Estimates, from a fitted model

compound | ML-estimated lattice constant a [Å]
NiPb [Pm-3m] | 4.033
Cu4OSm [F-43m] | 6.43
Sr4PdO6 [R-3c] | 9.84
As2EuZr2 [I4/mmm] | 4.180
Yb0.97Au0.03BiPd [P-62m] | 7.66
TbGaP [P-62m] | 4.664
GePt2Al3 [P6/mmm] | 6.185
TiSiO4 [I41/amd] | 6.73
CuO6Sr2Tl2 [I4/mmm] | 4.164
NaCl0.31F0.69 [Fm-3m] | 4.813
Ta2AsO6 [P4_2/mnm] | 5.170
Li3FeGe2 [P-3m1] | 5.241
Dy5AlGe2 [I4/mcm] | 8.75
DyAl0.6Fe2.4 [P6_3/mmc] | 5.971
K3La2Te4O12F [P63/mmc] | 7.81
LiAu0.99B0.01F4 [I41/a] | 5.452